HfRh6SiP3 (P-6), Hf and P on each other's sites, charge: 0
functional: ML-r²SCAN
energy required to interchange two atoms on nearby lattice sites: 2.33 eV

CdCsSe3Y (Cmcm)
functional: ML-r²SCAN
bulk modulus B: 23.8 GPa

AsBaI2Pd6Sb3Y2 (I4mm)
functional: ML-r²SCAN
bulk modulus B: 54 GPa

Mo (Im-3m), dilute Rh solute
functional: ML-r²SCAN
solution energy relative to the elemental solute: 0.60 eV